Estimates, from a fitted model

For each compound: ML-estimated band gap [electron-volts]; ML-estimated volume per atom [Å³]
CaHg2SO6 = 3.67 14.2
As3SmZn3 = 0.42 21
Li3HoAs2 = 1.02 17.5
lithium calcium vanadium oxide Li2CaV4O12 = 2.84 13.2
chromium germanide CrGe2 = 0.36 14.4
Ge1.8Si0.2H2O3 = 4.83 13.1
gallium indium selenide Ga1.67In0.33Se3 = 2.32 25
Te0.8Sn0.2I4 = 1.34 43
CsSn0.8Ge0.2Br3 = 1.88 38
GeHgS4P = 2.55 24
strontium lanthanum oxide Sr0.04La0.96O2 = 3.68 15.5
Rb2Ni0.9Fe0.1Se2 = 1.45 32
magnesium scandium oxide MgSc2O4 = 5.87 11.7
Cs0.8K0.2H3Se2O6 = 4.76 14.4
BaLi1.85Cu0.15SnSe4 = 1.85 26
MnCl0.06O0.94 = 4.02 11.8
Tl2Na3As1.2P1.8O12 = 3.35 12.9